Surrogate-model predictions

At the estimated r2SCAN+rVV10 level, a tetragonal Ni3P (110)/half-Heusler YNiSb (110) stack (remark: this method failed a lab check: work of separation) shows a work of separation (WoS) of 2.3 J/m². At the estimated r2SCAN+rVV10 level, Fm-3m SrCl2(110) on Pm-3m Ca3SnO(110) shows a work of separation (WoS) of 0.91 J/m². According to estimated r2SCAN+rVV10, Fm-3m ZrC(100) on I4/mmm MoSi2(101) has a work of separation (WoS) of 2.57 J/m². At the estimated r2SCAN+rVV10 level, a cubic LaMg (110)/hexagonal Hf (10-11) stack shows a work of separation (WoS) of 2.4 J/m². At the estimated r2SCAN+rVV10 level, a SiO2 (101) [I-42d]/orthorhombic Ca3VN3 (010) stack shows a work of separation (WoS) of 2.16 J/m². According to estimated r2SCAN+rVV10, a cubic YPd3 (100)/hexagonal MoSe2 (0001) stack (remark: this method failed a lab check: work of separation) has a work of separation (WoS) of 1.19 J/m². At the estimated r2SCAN+rVV10 level, a paraelectric BaAl2O4 (0001)/orthorhombic GdAlO3 (110) stack shows a work of separation (WoS) of 2.37 J/m². At the estimated r2SCAN+rVV10 level, a cubic YB6 (111)/hexagonal Hf (0001) stack shows a work of separation (WoS) of 3.8 J/m². According to estimated r2SCAN+rVV10, Im-3m W(111) on Fm-3m Rh(111) has a work of separation (WoS) of 5.29 J/m². At the estimated r2SCAN+rVV10 level, Pnma Sb2Se3(100) on Immm LiC(101) shows a work of separation (WoS) of 0.24 J/m². At the estimated r2SCAN+rVV10 level, a β-W (110)/cubic CoGa (110) stack shows a work of separation (WoS) of 4.38 J/m². According to estimated r2SCAN+rVV10, a bcc Mo (111)/L12 CuAu3 (100) stack has a work of separation (WoS) of 3.84 J/m². At the estimated r2SCAN+rVV10 level, a Td-WTe2 (001)/rhombohedral Sb2Te2Se (0001) stack (remark: this method failed a lab check: work of separation) shows a work of separation (WoS) of 0.27 J/m². At the estimated r2SCAN+rVV10 level, a cubic SrS (100)/rhombohedral LaCuO2 (01-12) stack shows a work of separation (WoS) of 0.64 J/m². According to estimated r2SCAN+rVV10, a cubic Nb3Ge (110)/tetragonal Ti3Ge (110) stack has a work of separation (WoS) of 3.96 J/m². According to estimated r2SCAN+rVV10, a rhombohedral PdCoO2 (01-15)/trigonal CdAs2O6 (10-10) stack (remark: this method failed a lab check: work of separation) has a work of separation (WoS) of 1.76 J/m².